At the ML-r2SCAN level, Fe₄MnB₂P in I4/mcm shows a plasma frequency of 3.60 eV.

At the ML-r2SCAN level, CuScSb in P3m1 shows a plasma frequency of 3.41 eV.

According to ML-r2SCAN, Hf7Mo7Ir4Ru33 in Imm2 has a plasma frequency of 3.15 eV.

According to ML-r2SCAN, Au₂In₂AlSc₁₇Mg₈ in P2₁/m has a plasma frequency of 1.54 eV.